Output of a DFT surrogate for possibly hypothetical materials (not calculations):

When Cu5InSi2Se8 (C2) is calculated with ML-r2SCAN, the hole DOS mass m<sub>dh</sub> is 1.45 m0. When Na<sub>3</sub>Al<sub>2</sub>YO<sub>6</sub> (C2/m) is calculated with ML-r2SCAN, the hole DOS mass m<sub>dh</sub> is 5.4 m0. We ran ML-r2SCAN on Ag2CaPt2O6 (C2/m) and found that its hole DOS mass m<sub>dh</sub> is 3.90 m0. When RbTa<sub>2</sub>O<sub>5</sub>F (Ibca) is calculated with ML-r2SCAN, the hole DOS mass m<sub>dh</sub> is 6.5 m0. We ran ML-r2SCAN on Ba<sub>2</sub>LaCu<sub>2</sub>TaO<sub>8</sub> (P4/mmm) and found that its hole DOS mass m<sub>dh</sub> is 3.05 m0. When TiO(SO4) (Pnma) is calculated with ML-r2SCAN, the hole DOS mass m<sub>dh</sub> is 5.0 m0. We ran ML-r2SCAN+rVV10 on Sr<sub>6</sub>Ge<sub>2</sub>NF (P2<sub>1</sub>/c) and found that its hole DOS mass m<sub>dh</sub> is 0.61 m0. We ran ML-r2SCAN on Ca2LaPO6 (C2) and found that its hole DOS mass m<sub>dh</sub> is 5.4 m0. When CaGe2C3H (P212121) is calculated with ML-r2SCAN, the hole DOS mass m<sub>dh</sub> is 2.65 m0. When Pr<sub>4</sub>V<sub>5</sub>Si<sub>4</sub>O<sub>22</sub> (P-1) is calculated with ML-r2SCAN+U, the hole DOS mass m<sub>dh</sub> is 5.6 m0. We ran ML-r2SCAN+rVV10 on Rb<sub>8</sub>NpHBr<sub>3</sub>Cl<sub>10</sub> (C2/m) and found that its hole DOS mass m<sub>dh</sub> is 10.5 m0. We ran ML-r2SCAN on ZnTiAs<sub>2</sub>O<sub>6</sub> (Pm) and found that its hole DOS mass m<sub>dh</sub> is 3.84 m0. When Zn<sub>4</sub>SnS<sub>6</sub> (C222) is calculated with ML-r2SCAN, the hole DOS mass m<sub>dh</sub> is 1.61 m0. When CeV<sub>2</sub>Se<sub>4</sub> (C2/m) is calculated with ML-r2SCAN, the hole DOS mass m<sub>dh</sub> is 4.1 m0. We ran ML-r2SCAN+U on K2Li4Co2O5 (P42/mnm) and found that its hole DOS mass m<sub>dh</sub> is 14.8 m0. We ran ML-r2SCAN on Zn<sub>2</sub>SiS<sub>2</sub> (R3m) and found that its hole DOS mass m<sub>dh</sub> is 1.17 m0. We ran ML-r2SCAN+rVV10 on C<sub>10</sub>H<sub>6</sub>F<sub>2</sub>P<sub>4</sub> (P-1) and found that its hole DOS mass m<sub>dh</sub> is 5.7 m0. When Fe<sub>4</sub>TeO<sub>8</sub> (P-1) is calculated with ML-r2SCAN+U, the hole DOS mass m<sub>dh</sub> is 4.9 m0. When GaOF (Pnma) is calculated with ML-r2SCAN, the hole DOS mass m<sub>dh</sub> is 6.6 m0. We ran ML-r2SCAN+rVV10 on Bi<sub>3</sub>AsSe<sub>3</sub> (P2<sub>1</sub>/m) and found that its hole DOS mass m<sub>dh</sub> is 0.67 m0. We ran ML-r2SCAN+rVV10 on C<sub>6</sub>H<sub>6</sub>NiClO<sub>2</sub> (P-1) and found that its hole DOS mass m<sub>dh</sub> is 9.9 m0. When Ba3O2(O2) (I4/mmm) is calculated with ML-r2SCAN, the hole DOS mass m<sub>dh</sub> is 5.0 m0. We ran ML-r2SCAN on K<sub>5</sub>TcO<sub>5</sub> (C2/m) and found that its hole DOS mass m<sub>dh</sub> is 13.1 m0. When SrAl2C2 (P-3m1) is calculated with ML-r2SCAN, the hole DOS mass m<sub>dh</sub> is 1.62 m0.